ML estimates for known or invented materials (not first-principles results).

an ML model of the study of a defect (r2SCAN, against HSE06's band edges) predicts that an I interstitial defect (I_i) in orthorhombic BeGaAlO4 (Imma) (remark: further charges may be stable) has a defect formation energy E_f (E_F at midgap, most favorable chemical potentials) of 8.7 eV. ML-DFT (r2SCAN) predicts that tetragonal Eu4In2N (I41/amd) has a plasma frequency ω_p of 1.5 eV. ML-DFT (r2SCAN) predicts that monoclinic Li2Sn6O13 (C2/m) has a static ε_r of 10. ML-r2SCAN+rVV10 gives Pd(111) on RuB2(110) (ruthenium diboride structure) (remark: this method failed a lab check) a reversible work per unit area to separate the interface into two free surfaces of 4.1 J m-2. ML-hybrid DFT (HSE06) predicts that triclinic NaPuSn2Cl8 (P-1) has a predicted bandgap of 3.1 eV. ML-DFT (r2SCAN) gives Ga11Ti2Nb11O48 (P1) a shear modulus of 71 GPa. ML-HSE06 with spin–orbit coupling predicts that an AlxGa1−xSb (x = 0.5)/In0.25Al0.75As0.25Sb0.75 heterostructure on AlSb(001) (remark: this method failed a lab check) has a valence band offset of Al0.5Ga0.5Sb with respect to In0.25Al0.75As0.25Sb0.75 of 0.2 eV. ML-r2SCAN+U predicts that the (001) facet of triclinic SrFe2(P2O7)2 (P-1) (from the bulk band edges) has an ionization potential (IP) of 8.0 eV.